Estimated by a model fitted to DFT

According to ML-predicted r2SCAN+rVV10, Ta3S2(010) grown on Nb(110) has a work of separation of 2.25 J/m².
According to ML-predicted r2SCAN+rVV10, YPd3(110) grown on cubic SrZrO3(100) (remark: this method failed a lab check: work of separation) has a work of separation of 1.8 J/m².
According to ML-predicted r2SCAN+rVV10, PtGe2(110) grown on RbTmS2(10-14) (remark: this method failed a lab check: work of separation) has a work of separation of 0.76 J/m².
At the ML-predicted r2SCAN+rVV10 level, Ti2O(0001) grown on V3Sb(111) shows a work of separation of 4.27 J/m².
According to ML-predicted r2SCAN+rVV10, an AgMg(110)/Ta3N5(110) (pseudobrookite type) stack (remark: this method failed its lab check) has a work of separation of 1.34 J/m².
According to ML-predicted r2SCAN+rVV10, SrNb4O6(001) grown on RhSi(100) has a work of separation of 1.42 J/m².
At the ML-predicted r2SCAN+rVV10 level, InOF(101) grown on SrBi2O4(100) shows a work of separation of 0.49 J/m².
At the ML-predicted r2SCAN+rVV10 level, I4/mmm NbGa3(112) on Pm-3m CsCl(100) (remark: this method failed a lab check: work of separation) shows a work of separation of 0.54 J/m².
According to ML-predicted r2SCAN+rVV10, NiSi(011) grown on Ti4O5(101) has a work of separation of 3.23 J/m².
According to ML-predicted r2SCAN+rVV10, P63/mmc Nd(0001) on I4/mcm CoSn2(100) has a work of separation of 2.47 J/m².
At the ML-predicted r2SCAN+rVV10 level, V3S(100) grown on TaB(010) shows a work of separation of 5.23 J/m².
According to ML-predicted r2SCAN+rVV10, PdCu3(100) grown on Nb5B6(010) has a work of separation of 3.99 J/m².
At the ML-predicted r2SCAN+rVV10 level, hexagonal NbN(10-11) grown on VB2(10-11) shows a work of separation of 5.48 J/m².
According to ML-predicted r2SCAN+rVV10, Sc3InN(110) grown on LaZn(111) has a work of separation of 2.15 J/m².
According to ML-predicted r2SCAN+rVV10, Pt(111) on Y-ended YB2(11−21) (aluminium diboride structure) (remark: this method has passed no lab check, and failed one on pairs that react) has a work of separation of 4.35 J/m².
At the ML-predicted r2SCAN+rVV10 level, B(10-11) grown on cubic GeTe(111) shows a work of separation of 1.9 J/m².